compound  space group  functional  remark  result
RaPdF₄  I4/mcm  ML-DFT-r2SCAN  -  rigidity modulus 13.8 GPa
Ca6Cu3Ge5  Cm  ML-DFT-r2SCAN  -  formation energy from the elements -0.57 eV atom⁻¹
Sb impurity in Au at T = 550 K  -  ML-DFT-r2SCAN  -  Gibbs energy of GB segregation -0.36 eV
melt-quenched amorphous 59HfO₂·26SrO·15ZrO₂  -  ML-r2SCAN+rVV10  a learned potential made the glass  Young modulus 111 GPa
LaScO₃/SrGe₀.₅Ti₀.₅O₃ heterojunction grown on LaInO₃(001)  -  an ML model of a dielectric-dependent hybrid + spin-orbit coupling  this method failed a lab check  band offset CBM(SrGe₀.₅Ti₀.₅O₃) − CBM(LaScO₃) -1.81 eV
YHf₂N₃ (10-12)  P-3m1  an ML model of the study of adsorption in HSE06+D4 (starting from r2SCAN's structures)  -  energy of adsorption of hydrogen from D4-corrected HSE06 -0.69 eV
TiHf₂C₂  Immm  ML-r2SCAN, quasi-harmonic to first order  -  direction-averaged linear expansion coefficient αL(300 K) computed with the r2SCAN functional 5.2 ppm/°C
amorphous Zn51Sb18Sn18Si13 oxide  -  ML-DFT-r2SCAN  a learned potential made the glass  static dielectric constant 12.7
LaCoIrGe₂  I-4m2  ML-DFT-r2SCAN  -  ωp 3.33 eV
Sc4Ag3Ga  P4/mmm  ML-DFT-r2SCAN  -  rigidity modulus 36.7 GPa
Pd₂B contact on AlP(001)  -  ML-r2SCAN with HSE06 band edges  this method failed a lab check  n-type Schottky barrier height 0.81 eV
InAlAs (62.5% In)/In₀.₁₂₅Al₀.₈₇₅As₀.₅₆₂₅Sb₀.₄₃₇₅ heterojunction grown on GaAs₀.₆₂₅Sb₀.₃₇₅(001)  -  ML-HSE06 + spin-orbit coupling  this method failed a lab check  band offset CBM(In₀.₁₂₅Al₀.₈₇₅As₀.₅₆₂₅Sb₀.₄₃₇₅) − CBM(In₀.₆₂₅Al₀.₃₇₅As) 0.51 eV